Estimated by a model fitted to DFT

Within surrogate HSE06, Be on Ga's site next to Li on Ga's site in zinc-blende GaAs (remark: shallow levels aren't counted) is found to have a location of ε(-1/-2) above the valence band edge of 0.32 eV.